orthorhombic Nb2Co3Zn (Cmmm, no. 65) by ML-DFT (r2SCAN) => 13 component of the elastic stiffness tensor in Voigt notation 144 GPa
In4IrZn2 (R-3m) by ML-DFT (r2SCAN) => DOS at the Fermi level (SOC included) 0.39 per eV per atom
monoclinic C13H18F3BrS4 (P21, no. 4) by ML-r2SCAN+rVV10 shifted to the HSE06 gap => refractive index at a wavelength of 589 nm 1.8
monoclinic C17H19IAs2O3 (C2, no. 5) by ML-r2SCAN+rVV10 => E(VB) − E(VB−1) 0.02 eV
tetragonal Pt5CuZn4 (P4/mmm, no. 123) by ML-DFT (r2SCAN) => figure of merit ρλ along the optimal transport axis 10 ×10⁻¹⁶ Ω m²
rhombohedral GaAl3(BiO3)4 (R32, no. 155) by ML-DFT (r2SCAN) => Debye temperature ΘD based on the mean phonon frequency ⟨ω⟩ 672 K
orthorhombic Hf6NbC4 (Cmcm, no. 63) by ML-DFT (r2SCAN) => bulk resistivity times mean free path along the axis where the product is largest 44 ×10⁻¹⁶ Ω m²
(12-1)-oriented triclinic As3Si13 surface (P1, no. 1), from the bulk band edges by ML-DFT (r2SCAN) => E_vac − E_CBM 4.4 eV